Estimated by a model fitted to DFT

We ran ML-predicted HSE06 on an Ag–Nb defect pair (AgHf–NbHf) in monoclinic hafnia and found that its binding energy (positive if they attract) (Ag_Hf(-3) + Nb_Hf(+1) → Ag_Hf–Nb_Hf(-2)) is 0.97 eV.